LaMg2GaO5 (Cmcm) | ML-r2SCAN | effective mass of electrons 0.45 m0
Pd3B on SiGe(110) | ML-r²SCAN with HSE06 band edges (remark: this method failed a lab check) | n-type barrier height 0.74 eV